HfTl2InPd3N (P4mm) | ML-DFT (r2SCAN) | enthalpy of formation: -0.50 eV/atom